Surrogate-model predictions

| formula | space group | system | functional | result |
|---|---|---|---|---|
| TaC | Fm-3m | Zr hopping via vacancies, rock-salt, on C's site, paired with a vacancy of C | surrogate r2SCAN | migration barrier 4.2 eV |
| hcp Co | - | Sb_Co–V_Co pair | ML-estimated r2SCAN | diffusion barrier 0.94 eV |
| rhombohedral LiTaO3 | - | 0 state of Pd(i) | ML-estimated r2SCAN | long-range migration barrier 0.64 eV |
| C | Fd-3m | Te_i, q = +2, diamond-cubic | ML-r2SCAN | migration enthalpy 5.92 eV |
| Si2N2O | Cmc21 | migration of interstitial Pd, orthorhombic, charge +2 | surrogate r2SCAN | migration barrier 0.54 eV |
| CaF2 | - | vacancy-mediated Cl_F (V_F partner) in the +3 charge state, fluorite-type | ML-r2SCAN | migration enthalpy 1.78 eV |
| rutile GeO2 | - | interstitial Cr atoms with charge +2 | ML-estimated HSE06 | long-range migration barrier 0.88 eV |
| CdTe | F-43m | interstitial He atom in charge state 0, zinc-blende | ML-predicted r2SCAN | rate-limiting migration barrier 0.55 eV |
| wurtzite ZnO | - | Mn_Zn + V_Zn complex in the -2 charge state | ML-estimated r2SCAN | migration energy 1.07 eV |
| bulk 2H-WS2 | - | Si(i)^0 | estimated HSE06 | migration barrier 0.92 eV |
| AlN | P63mc | Fe migration by the interstitial mechanism, wurtzite, charge +1 | surrogate r2SCAN | kinetic barrier to long-range diffusion 1.2 eV |
| Y3Al5O12 | Ia-3d | interstitial Cu diffusion, garnet, charge 0 | ML-HSE06 | rate-limiting migration barrier 0.34 eV |
| HfO2 | P21/c | N migration by the interstitial mechanism, monoclinic, charge +3 | estimated r2SCAN | migration barrier 1.9 eV |
| ZnS | F-43m | As migration by the interstitial mechanism, zinc-blende, charge +1 | ML-estimated r2SCAN | energy barrier for diffusion (excluding formation) 0.68 eV |
| Sc2O3 | - | 0 state of Mn_int, bixbyite | ML-estimated HSE06 | migration enthalpy 1.05 eV |
| GaN | P63mc | vacancy-mediated Zr_Ga (V_Ga partner) in charge state -2, wurtzite | ML-predicted r2SCAN | migration enthalpy 2.37 eV |
| zircon, ZrSiO4 | - | diffusing La interstitials in the +3 charge state | estimated r2SCAN | migration barrier 1.59 eV |
| ZrO2 | P21/c | vacancy-mediated copper diffusion, monoclinic, on Zr's site, paired with a vacancy of Zr, charge -6 | ML-predicted r2SCAN | activation energy for migration 2.24 eV |
| bixbyite Y2O3 | - | mobile interstitial Cu in the +2 charge state | ML-predicted r2SCAN | rate-limiting migration barrier 0.89 eV |
| SiC | - | Ni(C) diffusing via V(C) in charge state +2, 3C | ML-estimated r2SCAN | hopping barrier for long-range diffusion 5.86 eV |
| α-Al2O3 | - | Mn interstitial in the +4 charge state | estimated r2SCAN | migration barrier 3.68 eV |
| LaAlO3 | R-3c | migration of interstitial As, rhombohedral, charge -1 | ML-r2SCAN | long-range migration barrier 0.92 eV |
| YOF | R-3m | Hf migration by the vacancy mechanism, rhombohedral, on Y's site, paired with a vacancy of Y, charge -2 | ML-r2SCAN | migration barrier 3.32 eV |
| zinc-blende ZnSe | - | Mn interstitial carrying total charge +3 | surrogate HSE06 | migration barrier 0.89 eV |
| Cu2O | Pn-3m | N migration by the interstitial mechanism, cuprite, charge -1 | ML-predicted HSE06 | diffusion barrier 0.96 eV |
| AlAs | F-43m | Ga_Al–V_Al pair carrying total charge -3, zinc-blende | estimated r2SCAN | kinetic barrier to long-range diffusion 1.93 eV |
| InP | - | C on the P site paired with a P vacancy carrying total charge -2, zinc-blende | ML-predicted HSE06 | rate-limiting migration barrier 2.17 eV |
| TiO2 | I41/amd | +2 state of Mn_int, anatase | estimated r2SCAN | migration energy 0.76 eV |
| Si3N4 | P63/m | P(i) in charge state +3, β-phase | surrogate r2SCAN | diffusion barrier 0.67 eV |
| hexagonal La2O3 | - | -3 state of Ta on the La site paired with a La vacancy | estimated r2SCAN | energy barrier for diffusion (excluding formation) 1.87 eV |
| BAs | F-43m | Be_B–V_B complex in the -2 charge state, zinc-blende | ML-estimated r2SCAN | activation energy for migration 3.36 eV |
| YF3 | - | Au_int in the +3 charge state, orthorhombic | ML-estimated r2SCAN | migration energy 1.98 eV |